{"compound": "hexagonal MoTe2(0001) grown on tetragonal BaTe2(101)", "method": "ML-r2SCAN+rVV10 with HSE06 band edges", "valence offset (film less substrate) [eV]": -0.58}
{"compound": "Mn2HfC2", "space_group": "#166", "method": "ML-PBEsol", "phonon-limited resistivity at 300 K [μΩ cm]": 36.9}